Estimates for ideal, clean interfaces

Formula	Method	Remark	Work of separation [J/m²]
Ta$_2$O$_5$(111) with a Pb(111) overlayer	ML-predicted r2SCAN+rVV10	this method failed a lab check: a work of adhesion's change between two substrates	0.41
TiSi(110) [Pnma] covered by PtGe$_2$(110) [Pnnm]	ML-predicted r2SCAN+rVV10	-	2.11
LaOF(100) [P4/nmm] covered by Co$_2$MnGa(110) [Fm$\bar{3}$m]	ML-predicted r2SCAN+rVV10	this method failed a lab check: work of separation	1.54
YB$_4$(100) [P4/mbm] covered by TaN(10$\bar{1}$1) [P$\bar{6}$m2]	ML-predicted r2SCAN+rVV10	-	3.79
CuGaS$_2$(101) [I$\bar{4}$2d] covered by MoSi$_2$(101) [I4/mmm]	ML-predicted r2SCAN+rVV10	this method failed a lab check: work of separation	1.52
P6/mmm MgB2(10-11) on Pnma BaSi2O5(100)	ML-predicted r2SCAN+rVV10	this method failed a lab check: work of separation	0.39
P4/mbm V3B2(100) on Fdd2 PdF4(010)	ML-predicted r2SCAN+rVV10	this method failed a lab check: work of separation	6.89
LaAlO$_3$(10$\bar{1}$4) with a Sb(0001) overlayer	ML-predicted r2SCAN+rVV10	this method failed a lab check: a work of adhesion's change between two substrates	0.4
Fm-3m InTe(100) on Pmn21 AgCd2GaS4(100)	ML-predicted r2SCAN+rVV10	this method failed a lab check: work of separation	0.52
P63/mmc Cd(0001) on P63/mmc Ru(0001)	ML-predicted r2SCAN+rVV10	-	2.73
Li$_2$O(111) [Fm$\bar{3}$m] covered by TaBO$_4$(100) [I4$_1$/amd]	ML-predicted r2SCAN+rVV10	-	1.53
I4/mcm CuAl2(211) on Pnma BaCu2S2(001)	ML-predicted r2SCAN+rVV10	this method failed a lab check: work of separation	2.15